Q: What does ML-r2SCAN meta-GGA give for Ba2CdPoO6 [Fm-3m, No. 225]?
A: The compression modulus is 116 GPa.

Task: estimate the ML-r2SCAN+rVV10 result for melt-quenched amorphous Al0.8Hf0.13B0.07O0.626N0.626 (remark: a learned potential made the glass).
Answer: ΔEf -2.25 eV/atom

Q: What does ML-r2SCAN meta-GGA give for YSc4Al5 [P4/mmm, No. 123]?
A: The predicted E_gap is 0.00 eV.

Task: estimate the ML-r2SCAN+rVV10 result for melt-quenched amorphous 75.2Al2O3–15.2Ta2O5–9.5HfO2 (mol%) (remark: a learned potential made the glass).
Answer: ΔEf -3.21 eV/atom

Q: What does ML-r2SCAN+rVV10 give for Ba2Y3S6 [C2/m, No. 12]?
A: The bare plasma frequency ωpl is 2.61 eV.

Q: What does ML-r2SCAN+rVV10 give for the neutral oxygen vacancy in SrLaMgFeO6 [P21/m, No. 11] (in the oxygen-rich limit)?
A: The formation enthalpy is 2.26 eV.

Task: estimate the ML-r2SCAN with HSE06 band edges result for a lithium-on-calcium substitution in Ca2NiWO6 [P21/c, No. 14] (remark: further charges may be stable).
Answer: (+1/0) thermodynamic transition level above the valence band edge 0.71 eV

Q: What does ML-r2SCAN with HSE06 band edges give for antisite vanadium on the yttrium sublattice in zircon-type yttrium vanadate (remark: further charges may be stable)?
A: The (0/-1) thermodynamic transition level above the valence band edge is 3.83 eV.

Task: estimate the ML model of the study of adsorption in HSE06+D4 (starting from r2SCAN's structures) result for TaTeSe (1 0 0) [Cm, No. 8].
Answer: E_ads(H) from HSE06+D4 0.22 eV

Q: What does ML-r2SCAN+rVV10 give for Cu2MgIn2Se5 [Cm, No. 8] (temperature: 300 K)?
A: The phonon thermal conductivity of the isotopically pure crystal is 4.9 W/(m K).

Task: estimate the ML-HSE06 hybrid DFT result for antisite tungsten on the zirconium sublattice in Zr2WO4(AsO4)2 [Pbcn, No. 60] (remark: further charges may be stable).
Answer: (+1/0) thermodynamic transition level above the valence band edge 3.53 eV

Task: estimate the ML-r2SCAN+rVV10 result for Sr2Pr2SnFeO8 [Amm2, No. 38].
Answer: E_form -2.85 eV/atom

Task: estimate the ML model of a dielectric-dependent hybrid + SOC result for the β-AlGaO3/β-(In0.25Ga0.75)2O3 interface on a (−201) β-Ga2O3 substrate (remark: this method failed a lab check).
Answer: conduction-band offset (β-In0.5Ga1.5O3 minus β-AlGaO3) -1.03 eV

Q: What does ML-r2SCAN meta-GGA give for Ho2Si3O3N4 (1 0 1) [P-421m, No. 113] (remark: 4f levels left out)?
A: The ionisation energy is 4.99 eV.

Task: estimate the ML-r2SCAN+rVV10 with HSE06 band edges result for the Pb (111)–1L MoSSe (S side down) interface (remark: this method failed a lab check).
Answer: n-type SBH 0.24 eV

Q: What does ML-r2SCAN+rVV10 give for TlPrSiSe4 [P21, No. 4]?
A: The effective hole mass is 0.89 mₑ.

Q: What does ML-r2SCAN meta-GGA give for germanium dissolved at low concentration in body-centered cubic niobium metal?
A: The enthalpy of solution from the pure element is -1.02 eV.

Task: estimate the ML-r2SCAN+rVV10 result for Mo (110) on top of BaO (001) (remark: this method failed a lab check).
Answer: separation work 1.18 J/m^2

Task: estimate the ML-r2SCAN meta-GGA result for Na3B20 (0 1 0) [Cmmm, No. 65].
Answer: work function 3.22 eV

Q: What does ML-r2SCAN meta-GGA give for ScPtTi (30-32) [P-62m, No. 189]?
A: The work function is 3.67 eV.

Q: What does ML-r2SCAN+rVV10 with HSE06 band edges give for the tetragonal BiOI (001)/cubic K2Se (110) heterojunction?
A: The valence-band offset (BiOI minus K2Se) is -1.79 eV.

Task: estimate the ML-r2SCAN meta-GGA result for CuSnTe2 (0 0 1) [P2/m, No. 10].
Answer: work function 4.86 eV

Q: What does ML-r2SCAN+rVV10 with HSE06 band edges give for Im-3m Ta(111) on F-43m GaSb(111)A, fit 3 (remark: this method failed a lab check)?
A: The n-type SBH is 0.44 eV.

Task: estimate the ML-r2SCAN+rVV10 result for NiTiMoO6 (0 1 0) [Pbcn, No. 60].
Answer: ionisation energy 7.35 eV

Task: estimate the ML-HSE06 hybrid DFT result for La on Ba's site in BaTi4O9 [Pmmn] (remark: further charges may be stable).
Answer: (+1/0) thermodynamic transition level above the valence band edge 3.90 eV

Q: What does ML-r2SCAN+U give for V6Bi3SbO16 [R-3m]?
A: The effective hole mass is 7.2 mₑ.

Task: estimate the ML-r2SCAN+rVV10 result for amorphous Ag61Ti30W9 oxide (remark: a learned potential made the glass).
Answer: elastic modulus (E) 68 GPa

Q: What does ML-r2SCAN+rVV10 give for Sr3Zr2NbPd6 [C2/m, No. 12]?
A: The predicted E_gap is 0.00 eV.

Q: What does ML-r2SCAN+rVV10 give for tetragonal CoPt (101) on top of grossite CaAl4O7 (100) (remark: this method failed a lab check)?
A: The ideal work of separation (W_sep) is 0.94 J/m^2.

Task: estimate the ML-HSE06 hybrid DFT result for NaCaAlH6 [F-43m].
Answer: predicted E_gap 3.57 eV

Q: What does ML-r2SCAN meta-GGA give for Ba6MgGa (1 0 3) [I4/mmm, No. 139]?
A: The H adsorption energy (r2SCAN) is -0.73 eV.

Q: What does ML-r2SCAN meta-GGA give for Ca2Ta(AsO4)3 (0 1 0) [Fddd, No. 70]?
A: The surface energy γ is 0.73 J/m^2.